Estimates from a network trained on simulations (not simulated directly).

[ML-DFT-PBEsol] L12 Co₃V: ρ(300 K) = 13.4 μΩ-cm
[ML-DFT-r2SCAN] GaNi₃Zn₄ in I4/mmm: ρ(300 K) = 7.9 μΩ-cm
[ML-DFT-PBEsol] LiRhSr₂ in R3m: ρ(300 K) = 23.9 μΩ-cm
[ML-PBEsol+SOC] LiFe4N4 in P-6m2: ρ(300 K) = 88 μΩ-cm